Estimates, from a fitted model

The ML-estimated band gap shown by K3Ga0.6In0.4P2 is 1.3 electron volts.